formula & symmetry & case & functional & electron band mass [m₀] \\
\hline
PdSb2O6 & C2/c & - & ML-r2SCAN meta-GGA & 0.75 \\
Pb₂Mo(PO₄)(P₂O₇) & P2₁/c & - & ML-r2SCAN+U & 2.38 \\
MgH₂SeCl₂ & Cmc2₁ & - & ML-r2SCAN+rVV10 & 0.70 \\
RbLiCdF6 & P312 & - & ML-r2SCAN meta-GGA & 14.0 \\
ordered NaI₀.₂Cl₀.₈ & C2/m & - & ML-r2SCAN+rVV10 & 0.38 \\
YCuSn2PbS5 & P-1 & - & ML-r2SCAN meta-GGA & 0.42 \\
Ca₃Al₂O₆ & R-3 & carriers: electrons & ML-HSE06 with spin-orbit coupling where it matters, over all directions & 0.47 \\
RbPuSnS₃ & P2₁/m & - & ML-r2SCAN+rVV10 & 11.2 \\
Rb₂Cd₃F₈ & C2/m & - & ML-r2SCAN meta-GGA & 0.57 \\
YH3 & R3 & - & ML-r2SCAN meta-GGA & 0.69 \\
C₆H₁₆GeBr₂P₂ & P-1 & - & ML-r2SCAN+rVV10 & 1.79 \\
C₂₂H₂₀Ag₂F₆Br₄O₆S₂ & P-1 & - & ML-r2SCAN+rVV10 & 4.9 \\
NaMn4O8 & P212121 & - & ML-r2SCAN+U & 4.6 \\
Ag₃Sb₃O₆(AsO₄)₂ & P2₁/c & - & ML-r2SCAN meta-GGA & 0.33 \\
Ni6Co6O16F & Cm & - & ML-r2SCAN+U & 4.1 \\
CaI3 & C2 & - & ML-r2SCAN+rVV10 & 1.97 \\